Machine-learning estimates for known or invented materials

CeCs2Br2Cl4 (I4/mmm) was studied in ML-r²SCAN + spin-orbit coupling, where its valence-band spin splitting Δ_v equals 0.00 meV.
Mg4LiBN4 (C2) was studied in ML-r²SCAN + spin-orbit coupling, where its valence-band spin splitting Δ_v equals 0.02 meV.
Within ML-r²SCAN + spin-orbit coupling, AcAu(AsO4)2 (I-4m2) is found to have a valence-band spin splitting Δ_v of 31.24 meV.
Within ML-r²SCAN + spin-orbit coupling, GaNaBr3 (P2_1/m) is found to have a valence-band spin splitting Δ_v of 0.00 meV.